Task: estimate the ML-r²SCAN result for Rh2Ba (space group No. 194).
Answer: shear elastic modulus 27.4 GPa

Q: What does ML-r²SCAN give for the S–Ti antisite pair in titanium monosulphide (space group No. 129) (charge: 0)?
A: The formation energy of a close antisite pair is 5.38 eV.

Q: What does an ML model of a dielectric-dependent hybrid + SOC give for the junction between Ba0.5Sr0.5Zr0.25Ti0.75O3 and KNbO3 on NaTa0.75Sb0.25O3(001) (remark: this method failed a lab check)?
A: The CBM of the second layer relative to the first layer is -0.70 eV.

Task: estimate the ML-HSE06 result for Sn5Ga3Te13 (space group No. 139).
Answer: estimated bandgap energy 0.00 eV

Q: What does ML-r²SCAN give for Sn4RuCa (space group No. 140)?
A: The plasma frequency ωp is 2.14 eV.

Task: estimate the ML-r2SCAN with HSE06's shift result for amorphous Hf74Si18Sr8 oxynitride with 32% N (remark: a learned potential made the glass; this method failed a lab check).
Answer: estimated Tauc band gap 3.84 eV

Q: What does ML-r2SCAN+rVV10 give for BiLi2BaN (space group No. 123)?
A: The shear elastic modulus is 28.0 GPa.

Task: estimate the ML-HSE06 result for C8H8N6NiS2 (space group No. 14).
Answer: estimated bandgap energy 3.72 eV